Surrogate-model predictions for materials that may not exist (not simulated directly):

Formula; Symmetry; System; Functional; Remark; Defect formation energy ΔH_D,q (q = -1, E_F = E_V) [eV]
trigonal ordered ZnTe0.5Se0.5; P3m1; Li_Zn, Δμ at the growth limit of lowest defect ΔH_f; ML-r2SCAN+rVV10 with HSE06 band edges; further charges may be stable; 0.6
rhombohedral Li3BiS3; R-3; S_Li, Δμ at the growth limit of lowest defect ΔH_f; ML-r2SCAN with HSE06 band edges; further charges may be stable; 2.8
cubic Cd3BeS4; P-43m; V_S, Δμ at the growth limit of lowest defect ΔH_f; ML-r2SCAN+rVV10 with HSE06 band edges; further charges may be stable; 4.0
PdP2; C2/c; Si on P's site, in the growth that favours it most; ML-r2SCAN with HSE06 band edges; further charges may be stable; 1.4